ML-r2SCAN with HSE06 band edges gives antisite Th on the Cu sublattice (ThCu) in Cu₂ThTe₂Se (C2/m) (in the growth that favours it most) (remark: further charges may be stable) a formation energy (EF = Eg/2) of 3.25 eV.
ML-r2SCAN with HSE06 band edges predicts that an Al-for-Si substitution (AlSi) in BeSi₄Hg₃Sb₈ (I4̄2d) (in the growth that favours it most) (remark: further charges may be stable) has a formation energy (EF = Eg/2) of -0.09 eV.
ML-r2SCAN+rVV10 with HSE06 band edges gives a Cu interstitial (Cuᵢ) in TeSe₂ (R3̄m) (in the growth that favours it most) (remark: further charges may be stable) a formation energy (EF = Eg/2) of 0.11 eV.
ML-r2SCAN with HSE06 band edges predicts that antisite Sb on the Ga sublattice (SbGa) in Ga₅Sb₃S₃ (Pmm2) (in the growth that favours it most) (remark: further charges may be stable) has a formation energy (EF = Eg/2) of 1.42 eV.
an ML model of the study of a defect (r2SCAN+rVV10, against HSE06's band edges) predicts that a P-for-Na substitution (PNa) in Na₃YBi₂Se₆ (C2/m) (remark: further charges may be stable) has an E_form (mid-gap Fermi level, growth conditions favoring the defect) of 1.51 eV.
ML-r2SCAN with HSE06 band edges predicts that Pd on Bi's site in GdBiO3 (P21/m) (in the growth that favours it most) (remark: further charges may be stable) has a formation energy (EF = Eg/2) of 1.39 eV.
ML-r2SCAN+rVV10 with HSE06 band edges predicts that a vacancy on the S sublattice (VS) in Ga₂S₃ (C222₁) (in the growth that favours it most) (remark: further charges may be stable) has a formation energy (EF = Eg/2) of 1.15 eV.
ML-r2SCAN+rVV10 with HSE06 band edges predicts that a H interstitial (Hᵢ) in CaSn₂F₆ (P1̄) (in the growth that favours it most) (remark: further charges may be stable) has a formation energy (EF = Eg/2) of 1.55 eV.
an ML model of the study of a defect (r2SCAN, against HSE06's band edges) predicts that a Se interstitial (Seᵢ) in SnNbO₄ (Cm) (remark: further charges may be stable) has an E_form (mid-gap Fermi level, growth conditions favoring the defect) of 2.37 eV.
ML-r2SCAN with HSE06 band edges gives Cl on S's site in RhSnS (P21/c) (in the growth that favours it most) (remark: further charges may be stable) a formation energy (EF = Eg/2) of 1.17 eV.
ML-r2SCAN+rVV10 with HSE06 band edges predicts that a F interstitial (Fᵢ) in WMoSe₄ (Cmm2) (in the growth that favours it most) (remark: further charges may be stable) has a formation energy (EF = Eg/2) of 1.62 eV.
ML-r2SCAN with HSE06 band edges predicts that a Ca-for-Ba substitution (CaBa) in Ba₃SiO₅ (I4/mcm) (in the growth that favours it most) (remark: further charges may be stable) has a formation energy (EF = Eg/2) of 0.28 eV.
an ML model of the study of a defect (r2SCAN+rVV10, against HSE06's band edges, with one trapped carrier's self-interaction removed) predicts that a Na-for-Cd substitution (NaCd) in Mg₂Cd₃Se₅ (I4̄m2) (remark: further charges may be stable) has an E_form (mid-gap Fermi level, growth conditions favoring the defect) of 0.62 eV.
ML-r2SCAN+rVV10 with HSE06 band edges predicts that interstitial H in Mg2ZnTe3 (Cc) (in the growth that favours it most) (remark: further charges may be stable) has a formation energy (EF = Eg/2) of 1.82 eV.
ML-r2SCAN with HSE06 band edges predicts that an Al-for-Sn substitution (AlSn) in MgSn₂O₃ (Pnma) (in the growth that favours it most) (remark: further charges may be stable) has a formation energy (EF = Eg/2) of 2.17 eV.
ML-r2SCAN+rVV10 with HSE06 band edges gives a Si-for-P substitution (SiP) in Ba₃Sn₂P₄ (P2₁/c) (in the growth that favours it most) (remark: further charges may be stable) a formation energy (EF = Eg/2) of 1.67 eV.
ML-r2SCAN+rVV10 with HSE06 band edges gives As vacancy in BaAs (P-62m) (in the growth that favours it most) (remark: further charges may be stable) a formation energy (EF = Eg/2) of 0.50 eV.
ML-r2SCAN+rVV10 with HSE06 band edges gives a P-for-Ge substitution (PGe) in Cu₂CdGeTeSe₃ (Cm) (in the growth that favours it most) (remark: further charges may be stable) a formation energy (EF = Eg/2) of 1.38 eV.
an ML model of the study of a defect (r2SCAN, against HSE06's band edges) gives a Cd interstitial (Cdᵢ) in Mg₂Si (Fm3̄m) (remark: further charges may be stable) an E_form (mid-gap Fermi level, growth conditions favoring the defect) of 1.78 eV.
an ML model of the study of a defect (r2SCAN, against HSE06's band edges) predicts that interstitial F in Ba2AlNbO6 (R-3m) (remark: further charges may be stable) has an E_form (mid-gap Fermi level, growth conditions favoring the defect) of 3.25 eV.
ML-r2SCAN with HSE06 band edges predicts that Al on Mg's site in Mg6TiO8 (Fm-3m) (in the growth that favours it most) (remark: further charges may be stable) has a formation energy (EF = Eg/2) of -0.72 eV.
ML-r2SCAN+rVV10 with HSE06 band edges gives a F-for-Se substitution (FSe) in Ge₄TeSe₃ (R3m) (in the growth that favours it most) (remark: further charges may be stable) a formation energy (EF = Eg/2) of 1.38 eV.
ML-r2SCAN with HSE06 band edges predicts that Au vacancy in Au2ZnSiTeS3 (Cm) (in the growth that favours it most) (remark: further charges may be stable) has a formation energy (EF = Eg/2) of -0.13 eV.
an ML model of the study of a defect (r2SCAN, against HSE06's band edges) predicts that interstitial H in NbON (C2/m) (remark: further charges may be stable) has an E_form (mid-gap Fermi level, growth conditions favoring the defect) of -0.05 eV.
ML-r2SCAN with HSE06 band edges predicts that F on O's site in RbLiSO4 (P21/c) (in the growth that favours it most) (remark: further charges may be stable) has a formation energy (EF = Eg/2) of 1.38 eV.
ML-r2SCAN with HSE06 band edges gives a Mn-for-Bi substitution (MnBi) in Ti₂Ni₂AlBi (I4̄2d) (in the growth that favours it most) (remark: further charges may be stable) a formation energy (EF = Eg/2) of 2.17 eV.
ML-r2SCAN with HSE06 band edges predicts that C on O's site in LiHo3Ge2O8F2 (C2/c) (in the growth that favours it most) (remark: further charges may be stable) has a formation energy (EF = Eg/2) of 4.60 eV.
an ML model of the study of a defect (r2SCAN, against HSE06's band edges) predicts that a H interstitial (Hᵢ) in Mg₄Nb₂O₉ (P3̄c1) (remark: further charges may be stable) has an E_form (mid-gap Fermi level, growth conditions favoring the defect) of 0.54 eV.
ML-r2SCAN with HSE06 band edges gives a Pt-for-Ga substitution (PtGa) in CdGa₄As₄S (R3m) (in the growth that favours it most) (remark: further charges may be stable) a formation energy (EF = Eg/2) of 2.40 eV.
ML-r2SCAN with HSE06 band edges gives Sc on Mg's site in CaMg2As2 (P-3m1) (in the growth that favours it most) (remark: further charges may be stable) a formation energy (EF = Eg/2) of 0.32 eV.
an ML model of the study of a defect (r2SCAN, against HSE06's band edges) predicts that an Al interstitial (Alᵢ) in Ni₄BeO₅ (C2/m) (remark: further charges may be stable) has an E_form (mid-gap Fermi level, growth conditions favoring the defect) of 6.08 eV.
ML-r2SCAN with HSE06 band edges gives an Y-for-Sn substitution (YSn) in Ta₂RuPtSn₂ (I4̄2d) (in the growth that favours it most) (remark: further charges may be stable) a formation energy (EF = Eg/2) of 2.18 eV.